Estimated by a model fitted to DFT

Pt(001) on ZrO2(110) (polar orthorhombic hafnia structure) by ML-estimated r2SCAN+rVV10 (remark: this method failed a lab check: a work of adhesion's change between two substrates) → W_sep 1.69 J/m^2
pyrite-type RuSe2(100)/tetragonal BiOCl(001) junction by ML-estimated r2SCAN+rVV10 → W_sep 0.32 J/m^2
WC-type MoP(10-10)/tetragonal HgI2(001) junction by ML-estimated r2SCAN+rVV10 (remark: this method failed a lab check: work of separation) → W_sep 0.39 J/m^2
cubic PtSn2(111)/trigonal Pr2O3(0001) junction by ML-estimated r2SCAN+rVV10 (remark: this method failed a lab check: work of separation) → W_sep 0.74 J/m^2